ML-r2SCAN meta-GGA predicts that intermetallic Ag4Au3In [C2/m, monoclinic] has a bulk elastic modulus of 114 GPa.